crystal & method & remark & result \\
\hline
La0.61Si0.27Ti0.12O1.7 glass & ML-r²SCAN & a learned potential made the glass & estimated band gap E_g including band-tail states 3.8 eV \\
amorphous Sr65Si29Y6 oxynitride with 20% N & ML-r²SCAN & a learned potential made the glass & estimated band gap E_g including band-tail states 2.5 eV \\
lanthanum silicon titanium oxynitride glass (La0.5Si0.41Ti0.09O1.572N0.118) & ML-r²SCAN & a learned potential made the glass & estimated band gap E_g including band-tail states 3.3 eV \\
Se0.7Te0.16Sb0.14 glass & ML-r2SCAN+D3 & a learned potential made the glass & estimated bandgap without tail states 1.1 eV \\
amorphous As31Ge15Te42Se12 & ML-r2SCAN+D3 & a learned potential made the glass & estimated bandgap without tail states 1.1 eV \\
amorphous Si87Al13 oxide & ML-HSE06 & a learned potential made the glass & estimated band gap E_g including band-tail states 6.2 eV \\
amorphous Si62Ta34Ti4 oxide & ML-HSE06 & a learned potential made the glass & estimated band gap E_g including band-tail states 5.1 eV \\
Te0.63Sb0.24Ge0.13 glass & ML-r2SCAN+D3 & a learned potential made the glass & estimated bandgap without tail states 0.9 eV \\